Estimated by a model fitted to DFT

Task: estimate the ML-r2SCAN+rVV10 result for InSe(0001) (P63/mmc) on BaAl2O4(0001) (P6322).
Answer: work of separation 0.28 J/m²

Task: estimate the ML-r2SCAN+rVV10 result for Fm-3m ZrB12(100) on I4/mmm BaO2(001) (remark: this method failed a lab check: work of separation).
Answer: work of separation 4.26 J/m²

Q: What does ML-r2SCAN+rVV10 give for Im-3m K(100) on Fd-3m Fe3O4(100)?
A: The work of separation is 1.12 J/m².

Q: What does ML-r2SCAN+rVV10 give for Hf(0001) (P63/mmc) on Ho(0001) (P63/mmc)?
A: The work of separation is 3.04 J/m².

Q: What does ML-r2SCAN+rVV10 give for Pm-3m BaSnO3(100) on Fm-3m RbH(110)?
A: The work of separation is 1.67 J/m².

Q: What does ML-r2SCAN+rVV10 give for Pd(001) bonded to rock salt-type CaO(110) (remark: this method failed a lab check: a work of adhesion's change between two substrates)?
A: The work of separation is 1.7 J/m².

Task: estimate the ML-r2SCAN+rVV10 result for P6422 TaSi2(10-11) on Cmcm CaAg(010).
Answer: work of separation 1.93 J/m²

Q: What does ML-r2SCAN+rVV10 give for Hf(10-10) (P63/mmc) on Ti2N(111) (P42/mnm)?
A: The work of separation is 4.21 J/m².

Q: What does ML-r2SCAN+rVV10 give for Er(0001) (P63/mmc) on Ta2C(0001) (P-3m1)?
A: The work of separation is 3.6 J/m².

Q: What does ML-r2SCAN+rVV10 give for TaN(10-10) (P-6m2) on HfSe3(001) (P21/m) (remark: this method failed a lab check: work of separation)?
A: The work of separation is 0.33 J/m².

Task: estimate the ML-r2SCAN+rVV10 result for ScPd3(110) (Pm-3m) on C(110) (Fd-3m) (remark: this method failed a lab check: work of separation).
Answer: work of separation 3.38 J/m²

Q: What does ML-r2SCAN+rVV10 give for P4/mmm NbIr(101) on Fm-3m BaSe(100) (remark: this method failed a lab check: work of separation)?
A: The work of separation is 1.56 J/m².